Estimates for ideal, clean interfaces

Formula, Method, Remark, Separation work [J m⁻²]
hexagonal BaNiO3 (10-10)/rhombohedral KErS2 (10-14) junction, ML-r²SCAN+rVV10, -, 0.59
trigonal Ta2C (0001)/orthorhombic GdScO3 (110) junction, ML-r²SCAN+rVV10, this method failed a lab check: work of separation, 2.22
hexagonal Hf (10-10)/rhombohedral RbErS2 (10-11) junction, ML-r²SCAN+rVV10, this method failed a lab check: work of separation, 1.56
cubic TaN (100)/tetragonal Ti5Se4 (110) junction, ML-r²SCAN+rVV10, -, 1.24